Values estimated by a neural network for known or invented materials:

We ran ML-HSE06 with spin–orbit coupling on GaAs/GaAs0.375Sb0.625 on InP(001) (remark: this method failed a lab check) and found that its CBO (GaAs0.375Sb0.625 relative to GaAs) is 0.32 eV.